| Formula | Space group | Case | Theory | Remark | Result |
|---|---|---|---|---|---|
| CuMg2Ca2P3 | P63/mmc | (0001) slab | ML-r2SCAN+rVV10 | - | ionization potential (IP) 2.92 eV |
| 1L-WSi2N4 supported on Sn(101) | - | - | ML-r2SCAN+rVV10 | - | unrelaxed W_sep 0.29 J/m2 |
| CuSmS4H4Cl | P4/n | - | ML-DFT-HSE06 | - | electronic contribution to the dielectric constant 4.42 |
| Pd25Y3La2 | I4/mmm | - | ML-DFT-r2SCAN | - | K0 143 GPa |
| Ti4Si2N7 | P-3m1 | - | ML-DFT-r2SCAN | - | formation energy per atom -1.61 eV per atom |
| Cu6Sn5(100) on cubic La2O3(110) | - | - | ML-r2SCAN+rVV10 with HSE06 band edges | this method failed a lab check | electron injection barrier 1.84 eV |
| La2Sn3Au3 | P4mm | - | ML-DFT-r2SCAN | - | modulus of rigidity (G) 27.4 GPa |
| Pnnm FeP2(101) on I41/amd LuPO4(100) | - | - | ML-r2SCAN+rVV10 | this method failed a lab check | ideal work of separation 0.84 J/m2 |
| RuRh2ZnO6 | R3 | - | ML-DFT-r2SCAN | without LO-TO splitting | highest Γ-point phonon frequency 640 cm^-1 |
| In2Bi4Sr3 | C2/m | - | ML-DFT-r2SCAN | - | estimated band gap 0.00 eV |
| Ni3B contact to 6H-SiC(0001) | - | - | ML-r2SCAN with HSE06 band edges | this method failed a lab check | electron injection barrier 1.16 eV |
| NbTiC2 | R-3m | (10-14) slab | ML-DFT-r2SCAN | - | r²SCAN ΔE_ads(H) 0.02 eV |